Surrogate-model predictions

Q: What does ML-HSE06 give for a Mo(Hf)-Ti(Hf) pair in monoclinic HfO₂ [P2₁/c, No. 14] (remark: shallow levels aren't counted)?
A: The charge-state transition level (+2/+1) referenced to the VBM is 2.67 eV.

Task: estimate the surrogate HSE06 result for Si on O's site next to Ti on Ge's site in rutile GeO2 [P42/mnm].
Answer: pair binding energy (positive means attraction) for Si(O)′ + Ti(Ge)× ⇌ (Si(O)-Ti(Ge))′ -0.2 eV

Task: estimate the ML-predicted HSE06 result for a Te(Si)-Mnᵢ pair in diamond cubic Si.
Answer: pair binding energy (positive means attraction) for neutral defects 0.8 eV

Q: What does ML-estimated HSE06 give for an As(Si)-Mg(Ge) pair in zinc blende SiGe (an ordered alloy)?
A: The pair binding energy (positive means attraction) for As(Si)• + Mg(Ge)′′ ⇌ (As(Si)-Mg(Ge))′ is 1.2 eV.

Task: estimate the ML-HSE06 result for an Al(Zr)-Li(Zr) pair in monoclinic ZrO₂ [P2₁/c, No. 14] (remark: shallow levels aren't counted).
Answer: charge-state transition level (-2/-4) referenced to the VBM 2.18 eV

Task: estimate the surrogate HSE06 result for a Li(Al)-Hᵢ pair in α-Al₂O₃ (remark: shallow levels aren't counted).
Answer: charge-state transition level (0/-1) referenced to the VBM 1.15 eV

Q: What does ML-estimated HSE06 give for a Se(O)-Si(In) pair in bixbyite In₂O₃ (remark: shallow levels aren't counted)?
A: The charge-state transition level (+3/+1) referenced to the VBM is 1.22 eV.

Q: What does ML-estimated HSE06 give for a Gaᵢ-Nᵢ pair in wurtzite GaN?
A: The pair binding energy (positive means attraction) for Gaᵢ• + Nᵢ′ ⇌ (Gaᵢ-Nᵢ)× is 2.43 eV.

Task: estimate the estimated r²SCAN result for the iodine–vacancy pair moving on the tellurium sublattice in zinc blende CdTe (charge state +1).
Answer: migration barrier 1.65 eV

Q: What does ML-estimated HSE06 give for a V(Si)-Naᵢ pair in alpha-quartz SiO₂ [P3₂21, No. 154]?
A: The pair binding energy (positive means attraction) for V(Si)′′′′ + Naᵢ• ⇌ (V(Si)-Naᵢ)′′′ is 5.39 eV.

Q: What does ML-r²SCAN give for Luᵢ diffusion in bulk 2H-MoS₂ (charge state +1)?
A: The migration barrier is 1.58 eV.

Q: What does ML-estimated HSE06 give for the niobium–vacancy pair moving on the silicon sublattice in 4H-SiC (charge state -1)?
A: The migration barrier is 4.68 eV.